Rough figures, taken from calculations and perturbed at random

approximate HSE06 hybrid DFT predicts that Mg_Hf–F_i in m-hafnium(IV) oxide (remark: Mg_Hf–F_i can rearrange into a lower defect; F_i can rearrange into a lower defect) has a binding energy (positive if they attract) (Fermi level at the conduction band's bottom) of 0.01 eV.